Estimated by a model fitted to DFT

hexagonal Zr₃Al₃C₅(0001)/rhombohedral antimony(0001) interface by ML-r²SCAN+rVV10 => ideal work of separation 1.34 J m-2